Crystal  Functional  Remark  Separation work [J/m^2]
Os(0001) on BaWO4(101) (scheelite structure)  ML-r²SCAN+rVV10  this method failed a lab check  0.58
ruthenium diboride-type RuB<sub>2</sub>(210) with an Os(0001) overlayer  ML-r²SCAN+rVV10  this method failed a lab check  4.20
caesium chloride-type RuSi(110) with a V(110) overlayer  ML-r²SCAN+rVV10  this method failed a lab check  4.85
rutile-type ZnF<sub>2</sub>(110) with a Cr(110) overlayer  ML-r²SCAN+rVV10  this method failed a lab check  1.25